A fitted model's guesses for real and hypothetical materials (not first-principles results):

When a trigonal Sc2C (0001)/cubic HfW2 (110) stack is calculated with ML-r2SCAN+rVV10 (remark: this method failed a lab check), the work of separation (WoS) is 3.4 J/m^2.
We ran ML-PBEsol on Sr3LaO4 [P4/nmm] and found that its compression modulus is 102 GPa.
When monoclinic Li6Mn2N2OS [Pc] is calculated with ML-r2SCAN, the compression modulus is 64 GPa.
When the (3 1 0) surface plane of cubic GaPa [Pm-3m] is calculated with ML-RPBE, the E_ads of OH (RPBE) is -1.5 eV.